compound, theory, Schottky barrier Φ_n [eV]
La(001)/LiYF₄(112), ML-r²SCAN+rVV10 with HSE06 band edges, 2.47
Cd(0001)/K-ended KMgF₃(001), ML-r²SCAN+rVV10 with HSE06 band edges, 4.78
Ag(111)/LaPO₄(001), ML-r²SCAN+rVV10 with HSE06 band edges, 3.23
NiAl(110)/PbWO₄(001), ML-r²SCAN+rVV10 with HSE06 band edges, 1.25
Pd(001)/CaWO₄(112), ML-r²SCAN+rVV10 with HSE06 band edges, 1.91
CuZn(110)/Sr-ended SrZrO₃(010), ML-r²SCAN+rVV10 with HSE06 band edges, 2.14
Bi(0001)/PbF₂(110), ML-r²SCAN+rVV10 with HSE06 band edges, 2.53
Ru(0001)/HfSiO₄(101), ML-r²SCAN+rVV10 with HSE06 band edges, 3.78
Ce(001) on TiO2(110) (brookite structure), ML-r²SCAN+rVV10 with HSE06 band edges, 0.21
Au(001)/BaWO₄(101), ML-r²SCAN+rVV10 with HSE06 band edges, 3.65
Sn(100) on CaF2(110) (fluorite structure), ML-r²SCAN+rVV10 with HSE06 band edges, 4.35
Pt₃Sn(111)/baddeleyite-structured HfO₂(111), ML-r²SCAN+rVV10 with HSE06 band edges, 2.32
Ta(110)/LaGaO₃(100), ML-r²SCAN+rVV10 with HSE06 band edges, 1.41
Os(0001)/rutile-structured SiO₂(100), ML-r²SCAN+rVV10 with HSE06 band edges, 3.04
Re(0001)/PbF₂(110), ML-r²SCAN+rVV10 with HSE06 band edges, 2.29
Os(0001)/YF₃(001), ML-r²SCAN+rVV10 with HSE06 band edges, 4.53
K(110)/La₂O₃(0001), ML-r²SCAN+rVV10 with HSE06 band edges, 0.78
Sc(0001)/NaCl(001), ML-r²SCAN+rVV10 with HSE06 band edges, 1.24
TiAl(101)/LiTaO₃(10−10), ML-r²SCAN+rVV10 with HSE06 band edges, 0.77
Ag(001)/YAlO₃(001), ML-r²SCAN+rVV10 with HSE06 band edges, 3.55
Re(0001)/KBr(001), ML-r²SCAN+rVV10 with HSE06 band edges, 2.25
Zr(0001) on LiCl(001) (rock salt structure), ML-r²SCAN+rVV10 with HSE06 band edges, 2.83
Al(001)/TeO₂(100), ML-r²SCAN+rVV10 with HSE06 band edges, 1.66
Sb(0001)/WO₃(−101), ML-r²SCAN+rVV10 with HSE06 band edges, 0.15
Cr(110) on LiNbO3(11−20) (lithium niobate structure), ML-r²SCAN+rVV10 with HSE06 band edges, 0.71
Bi(0001)/LaAlO₃(11−20), ML-r²SCAN+rVV10 with HSE06 band edges, 1.85
CuZn(110) on Al-ended LiAlO2(101) (γ-LiAlO2 structure), ML-r²SCAN+rVV10 with HSE06 band edges, 3.12
TiN(001)/AlF₃(11−20), ML-r²SCAN+rVV10 with HSE06 band edges, 1.51
In(101)/HfGeO₄(112), ML-r²SCAN+rVV10 with HSE06 band edges, 2.71
W(110)/β-gallia-structured Ga₂O₃(010), ML-r²SCAN+rVV10 with HSE06 band edges, 0.57
Pb(111) on SnO2(101) (rutile structure), ML-r²SCAN+rVV10 with HSE06 band edges, -0.24
Sb(0001)/LaPO₄(001), ML-r²SCAN+rVV10 with HSE06 band edges, 3.46